Surrogate-model predictions

Calculations on the Re_Ga-V_As complex in zinc-blende GaAs with estimated HSE06 yield an association energy for Re_Ga(+1) + v_As(-1) → Re_Ga–v_As(0) of 1.22 eV.
With surrogate HSE06, we obtain for substitutional iron on the gallium sublattice paired with a Ni_i interstitial in wurtzite GaN a complex binding energy, Fe_Ga(-1) + Ni_i(0) → Fe_Ga–Ni_i(-1) of 0.65 eV.
With estimated HSE06, we obtain for a Mn_i interstitial beside Ga at a Sc site in C-type Sc2O3 an energy released by the reaction Ga_Sc(0) + Mn_i(-1) → Ga_Sc–Mn_i(-1) of 0.81 eV.
With ML-HSE06, we obtain for C on the Zn site beside an Ag_Zn substitution in wurtzite ZnO (remark: shallow levels aren't counted) a distance of the +2/+1 level below the conduction band of 2.1 eV.
Calculations on Y substituting for Mg paired with an extra H atom between lattice sites at nearest-neighbour distance in MgO in Fm-3m with ML-estimated HSE06 yield a binding energy of the neutral pair of 3.34 eV.
With ML-HSE06, we obtain for the Hf vacancy next to an interstitial O atom in baddeleyite-type HfO2 (remark: shallow levels aren't counted) a location of ε(-4/-6) above the valence band edge of 3.42 eV.
Calculations on a Cl atom at an interstitial site beside a C interstitial in corundum (Al2O3) with surrogate HSE06 yield a defect-pair binding energy for C_i(+2) + Cl_i(+1) → C_i–Cl_i(+3) of 0.7 eV.
Calculations on a single Ge atom replacing Al immediately neighbouring Fe occupying one Al site in wurtzite AlN in P63mc with ML-HSE06 yield a stabilization energy of the pair in Fe_Al(-1) + Ge_Al(-1) → Fe_Al–Ge_Al(-2) of -0.07 eV.
Calculations on a complex of a C_O substitution and Te in place of one O atom in monoclinic ZrO2 with ML-HSE06 yield a binding energy with the Fermi level at the host's own trapped hole's level of -3.6 eV.
With ML-predicted HSE06, we obtain for Hf substituting for In immediately neighbouring one Cd atom in place of a host In atom in bixbyite In2O3 a fixed-charge binding energy (q = +1) of 0.21 eV.
Calculations on Cr_int^+1 in zinc-blende CdTe with ML-predicted r2SCAN yield a migration barrier of 0.46 eV.
With ML-predicted HSE06, we obtain for mobile interstitial W [+3] in bixbyite Y2O3 a migration barrier of 2.25 eV.
With estimated HSE06, we obtain for antimony replacing a silicon atom next to a Fe_i interstitial in silicon (remark: shallow levels aren't counted) a transition level above valence band (+2/+1) of 0.34 eV.
Calculations on interstitial Mn in the first coordination shell of an interstitial Fe atom in β-Si3N4 with ML-HSE06 (remark: shallow levels aren't counted) yield a ε(0/-1) above the valence band maximum of 4.82 eV.
With ML-estimated HSE06, we obtain for the 1NN complex of Al at a site normally held by Ga with Mo at a site normally held by In in CuAu-I ordered InGaAs2 in P-4m2 (an ordered alloy) a neutral complex dissociation energy of 0.01 eV.
With ML-estimated DFT-HSE06, we obtain for the vanadium interstitial neighboring the sodium interstitial in beta-Ga<sub>2</sub>O<sub>3</sub> (remark: shallow levels aren't counted) a transition level above valence band (+2/+1) of 3.58 eV.